Machine-learning estimates, not calculations

We ran ML-estimated r2SCAN+rVV10 on F-43m BP(100) on Fm-3m BaTe(100) and found that its work of separation W$_{sep}$ is 1 J m⁻². We ran ML-estimated r2SCAN+rVV10 on InTe (100) [Fm$\bar{3}$m]/RuSb$_{2}$ (010) [Pnnm] (remark: this method failed a lab check: work of separation) and found that its work of separation W$_{sep}$ is 0.9 J m⁻². We ran ML-estimated r2SCAN+rVV10 on Fm-3m Ni(111) on P-3m1 ZrTe2(0001) and found that its work of separation W$_{sep}$ is 1.4 J m⁻². When TiTe$_{2}$ (0001) [P$\bar{3}$m1]/Nb$_{4}$O$_{5}$ (201) [P4$_{2}$/nmc] is calculated with ML-estimated r2SCAN+rVV10, the work of separation W$_{sep}$ is 1 J m⁻².